# Estimates from a network trained on simulations for materials that may not exist

Nb9SiMo12W2 (space group P6_3/mmc)
functional: ML-r2SCAN
bulk modulus: 239 GPa

GaH26Rh4C21N (space group P-1)
functional: ML-r2SCAN+rVV10
electron band mass: 4 mₑ

K2Ca(SO4)2·H2O (space group P2_1/m), potassium-site samarium
functional: ML-DD-RSH-CAM
remark: further charges may be stable; 4f levels left out
ε(+1/0) − Ev: 7.2 eV

stannous chloride (space group Pnma), chlorine diffusing interstitially, ion charge: -1, path: the easiest
functional: ML-HSE06 on a learned potential's paths
Em: 0.1 eV

AlIn6Ag2Ir15(112) (space group I4/mmm)
functional: ML-r2SCAN
work function φ: 4.7 eV

Hf2NbZn3 (space group P4/mmm)
functional: ML-r2SCAN
formation enthalpy: -0.2 eV per atom

NaAuGeSe4 (space group P2_1)
functional: ML-r2SCAN+rVV10
electron band mass: 0.7 mₑ

C42H22N8O2 (space group C2)
functional: ML-HSE06
predicted band gap: 1.6 eV

Ho2AlO3N (space group I4mm)
functional: ML-r2SCAN
optical dielectric constant: 5.0

Ti4BAs3(100) (space group Pm-3m)
functional: ML-RPBE
DFT-RPBE adsorption energy E_ads of H: -0.1 eV

strontium peroxide (space group C2/c), vacant oxygen site
functional: ML-r2SCAN with HSE06 band edges
remark: further charges may be stable
ε(+1/0) − Ev: 0.9 eV

cadmium pyroantimonate(010) (space group C2/m)
functional: ML-BEEF-vdW, on RPBE's structures
E_ads(O) from BEEF-vdW: 3.5 eV

Sn (100) on orthorhombic perovskite-structured CaTiO3 (001)
functional: ML-r2SCAN+rVV10
remark: this method failed a lab check
interfacial work of separation: 0.6 J m-2

CaMn2O2 (space group I4_1/amd)
functional: ML-r2SCAN+rVV10
predicted band gap: 0.5 eV

P42/mnm SnO2(100) on P-3m1 BaMg2Sb2(0001)
functional: ML-r2SCAN+rVV10
remark: this method failed a lab check
interfacial work of separation: 1.2 J m-2

Sb2AsS2 (space group C2/m), sulfur-site bromine
functional: ML-r2SCAN+rVV10 with HSE06 band edges
remark: further charges may be stable
ε(0/-1) − Ev: 0.7 eV

Ir7Sn4B3 (space group P63/m)
functional: ML-r2SCAN
bulk modulus: 211 GPa

LaZnInSe3 (space group Cmcm)
functional: ML-r2SCAN and r2SCAN+rVV10
ε(0): 29

t-HfO2 (100)/Xe (100) interface
functional: ML-r2SCAN+rVV10 with HSE06 band edges
valence band lineup (HfO2 measured from Xe): 1.2 eV

Mg2Pd8Zn(110) (space group P4/mmm)
functional: ML-r2SCAN
work function φ: 4.6 eV

GaRh12Cr11Te12(10-11) (space group P3)
functional: ML-RPBE
DFT-RPBE adsorption energy E_ads of H: -0.3 eV

melt-quenched amorphous Ge24Si4Sb3S52Te17
functional: an ML model of a learned potential
mass per unit volume: 3.2 g/cm³

crystalline Nb3Bi on amorphous Al2O3
functional: ML-r2SCAN
remark: a learned potential made the glass; this method failed a lab check
gate electrode EWF: 4.0 eV

junction between β-Ga2O3 and β-In0.5Al0.5GaO3 on a (001) β-Al0.75Ga1.25O3 substrate
functional: an ML model of a dielectric-dependent hybrid+SOC
remark: this method failed a lab check
conduction band lineup (β-Al0.5In0.5GaO3 measured from β-Ga2O3): -0.1 eV

AlMg (space group P6_3/mmc)
functional: ML-r2SCAN+rVV10
formation enthalpy: 0.0 eV per atom

LiSnF3 (space group P2_1/c), lithium on the fluorine site
functional: ML-HSE06
remark: further charges may be stable
ε(+1/0) − Ev: 2.6 eV

Ag5Zn6(11-1) (space group Immm)
functional: ML-r2SCAN
surface energy γ: 0.9 J m-2

AgTlSnBr6 (space group P-31c)
functional: ML-r2SCAN+rVV10
formation enthalpy: -0.7 eV per atom

BeSi2O5 (space group P2/c), neutral vacant oxygen site, O-rich chemical potentials
functional: ML-r2SCAN
E_form: 5.8 eV

amorphous SiTaOxNy (Si:Ta = 63:37, O:N = 71:29)
functional: ML-r2SCAN+rVV10
remark: a learned potential made the glass
density (d): 4.9 g/cm³

junction between Al0.8125In0.1875As and Al0.625In0.375As on a (001) InP substrate
functional: ML-HSE06+SOC
remark: this method failed a lab check
conduction band lineup (In0.375Al0.625As measured from In0.1875Al0.8125As): -0.1 eV

V3Sb on BeTe(110)
functional: ML-r2SCAN with HSE06 band edges
remark: this method failed a lab check
n-type SBH: 1.7 eV